Estimated by a model fitted to DFT

litharge-type SnO, F_O-Cl_i pair
functional: estimated HSE06
remark: shallow levels aren't counted
+2/0 level, VBM-referenced: 0.11 eV

wurtzite GaN [P63mc], V_N vacancy beside Te substituting for N
functional: estimated HSE06
defect-pair binding energy for Te_N(+1) + v_N(+2) → Te_N–v_N(+3): -0.06 eV

SiC [F-43m], Mg_i with charge +2, 3C
functional: surrogate HSE06
activation energy for migration: 2.44 eV

zinc-blende InP, complex of the Ag_In substitutional defect and Sn occupying one In site at nearest-neighbour separation
functional: surrogate HSE06
fixed-charge binding energy (q = +1): 0.13 eV

YOF [R-3m], diffusing Ca interstitials in charge state +2, rhombohedral
functional: surrogate HSE06
kinetic barrier to long-range diffusion: 1.85 eV

HfO2 [Pca21], Ta on Hf's site next to W on Hf's site
functional: ML-HSE06
remark: shallow levels aren't counted
E(+3/+2) − E_VBM: 2.92 eV

SiGe, S on interstitial sites in charge state +1, ordered zinc-blende
functional: ML-r2SCAN
migration barrier: 1.51 eV

α-Al2O3 [R-3c], Nb in place of one Al atom paired with interstitial Ni
functional: surrogate HSE06
complex binding energy, Nb_Al(-2) + Ni_i(0) → Nb_Al–Ni_i(-2): 1.53 eV

zinc-blende GaP, complex of Cd replacing a Ga atom and Li substituting for Ga
functional: ML-estimated HSE06
neutral complex dissociation energy: 0.51 eV

zircon-type ZrSiO4, 1NN complex of the Ni_i defect with a single Y atom replacing Zr
functional: ML-predicted HSE06
remark: shallow levels aren't counted
transition level above valence band (0/-1): 3.98 eV

zinc-blende AlAs [F-43m], As at an interstitial site with a single N atom replacing As as its nearest neighbour
functional: surrogate HSE06
binding energy when E_F lies at mid-gap: 1.02 eV

cubic Sc2O3, Si on the Sc sublattice adjacent to one Co atom in an interstitial position
functional: estimated HSE06
remark: shallow levels aren't counted
thermodynamic -1/-2 level above the valence band: 5.42 eV

HfZrO4 [Pc], nearest-neighbour pair of the Fe interstitial and C on the O sublattice, an ordered alloy
functional: ML-HSE06
remark: shallow levels aren't counted
ε(+6/+4) above the valence band maximum: 2.37 eV

germanium, nearest-neighbour pair of interstitial N and the Sn-on-Ge substitution
functional: estimated HSE06
remark: shallow levels aren't counted
thermodynamic 0/-1 level above the valence band: 0.67 eV

β-Ga2O3, Na_Ga substitutional defect adjacent to Mo at a site normally held by Ga
functional: ML-predicted HSE06
fixed-charge binding energy (q = -1): 1.01 eV

rutile SnO2 [P42/mnm], substitutional In on the Sn site as a nearest neighbour of one Ag atom in place of a host Sn atom
functional: estimated HSE06
fixed-charge binding energy for Ag_Sn(-2) + In_Sn(-1) → Ag_Sn–In_Sn(-3): -0.5 eV

zinc-blende GaAs [F-43m], nearest-neighbor pair of a Ga_i interstitial and a Cr atom at an interstitial site
functional: surrogate HSE06
remark: shallow levels aren't counted
transition level above valence band (+2/+1): 0.46 eV

hafnon, HfSiO4, complex of a P_O substitution and an extra, interstitial copper atom
functional: surrogate HSE06
binding energy when E_F lies at the valence band's top: -3.63 eV

monoclinic ZrO2, Y occupying one Zr site paired with substitutional As on the O site at nearest-neighbour distance
functional: ML-predicted HSE06
remark: shallow levels aren't counted
+2/+1 ionization level above the VBM: 2.36 eV

rutile GeO2 [P42/mnm], substitutional iron on the germanium sublattice paired with a magnesium atom occupying a germanium site
functional: estimated HSE06
binding energy (positive if they attract) (Fermi level at the valence band's top): 0.59 eV

wurtzite AlN, +1 state of diffusing Ta interstitials
functional: ML-predicted HSE06
long-range migration barrier: 1.86 eV

orthorhombic Si2N2O, C replacing an O atom next to a Se_O substitution
functional: ML-estimated HSE06
E_B (neutral): 0.61 eV

zinc-blende GaSb, B(i) carrying total charge +3
functional: ML-predicted r2SCAN
migration enthalpy: 0.8 eV

bixbyite In2O3, copper atom occupying an indium site paired with selenium substituting for oxygen
functional: ML-HSE06
remark: shallow levels aren't counted
0/-2 thermodynamic level (from VBM): 2.3 eV